- Sc2SnO4 [Immm], Sn and Sc on each other's sites, charge: 0: ML-r2SCAN meta-GGA formation energy of a pair of neighbouring anti-site defects 0.96 eV